Output of a DFT surrogate for known or invented materials (not calculations):

- SrTiO<sub>3</sub> (strontium titanium oxide) (space group Pm-3m, #221), H interstitial: an ML model of the study of a defect (r2SCAN, against HSE06's band edges) (remark: further charges may be stable) defect's formation energy in mid-gap, under the growth that favours it 0.45 eV